Machine-learning estimates, not calculations

formula	method	remark	work of separation [J/m²]
HfN(100) [Fm-3m] on a HfZrO4(001) [P-1] [baddeleyite (001)] substrate	ML-predicted r²SCAN+rVV10	this method failed a lab check: work of separation	2.32
CrB4(101) [Pnnm] on a Ge(110) [Fd-3m] substrate	ML-predicted r²SCAN+rVV10	this method failed a lab check: work of separation	2.33